Estimates, from a fitted model

# ML-estimated room-temperature thermal conductivity [W/(m K)]; ML-estimated thermal expansion coefficient [10⁻⁶/K]; ML-estimated Young's modulus [GPa]
Ca2V2SiMoO11 = 2.11, 9.7, 108
Ta2PtS6 = 14.9, 12.0, 72
Ti5Ga0.9Ge2.1 = 7.1, 11.1, 195
Cs4SrCl6 = 0.66, 37.4, 20.3
Cs9LuTe6 = 0.53, 31.5, 15.0
Au3SnGe7 = 13.0, 13.6, 72
Rb3Cu6Bi2Cl3 = 6.5, 30.4, 31.3
InCeS3 = 1.04, 13.6, 73
Ba0.75Zn0.25Ag2SnSe4 = 0.373, 13.7, 38.9
PbS3 = 1.34, 17.8, 38.2
SnHgS3 = 1.11, 13.8, 46.2
Sr(YTe2)2 = 1.31, 13.2, 53
BaCr2GeSe6 = 0.83, 11.1, 56
Na0.3Li0.7BiTe2 = 0.57, 24.3, 39.9
K0.5Cs0.5Cl = 1.38, 40.4, 21.8
Ge0.95Pb0.05 (Fd-3m, no. 227) = 8.6, 6.3, 103